At the ML-r²SCAN+rVV10 level, the (010) monoclinic TePtBrCl surface (Pc, No. 7) shows an IP of 6.67 eV.
At the ML-r2SCAN meta-GGA level, the (102) tetragonal ordered MgGe0.5Si0.5N2 surface (I-42m, No. 121) shows an IP of 4.91 eV.
According to ML-r2SCAN meta-GGA, a (010) slab of monoclinic calcium scandium vanadium oxide (Ca2ScVO6) (P21/c, No. 14) has an IP of 6.40 eV.
At the ML-r2SCAN meta-GGA level, the (11-20) rhombohedral GaBO2 surface (R3m, No. 160) shows an IP of 5.18 eV.